Estimated by a model fitted to DFT

monoclinic HfO2 (P21/c), S on the O site beside C in place of one Hf atom; ML-HSE06 (remark: shallow levels aren't counted); depth of the +6/+4 level below the CBM: 4.85 eV
4H-SiC, Mn_i defect in the first coordination shell of the Ga_Si substitutional defect; estimated HSE06; binding energy for all-neutral constituents: 2.66 eV